Compound & Functional & Remark & Result \\
\hline
monolayer SnS on Nb(110) & ML-r²SCAN+rVV10 with HSE06 band edges & this method failed a lab check & ΦBn 0.94 eV \\
I41/a BaWO4(001) on Pnnm RuSb2(110) & ML-r²SCAN+rVV10 with HSE06 band edges & - & valence band offset of BaWO4 with respect to RuSb2 -3.55 eV \\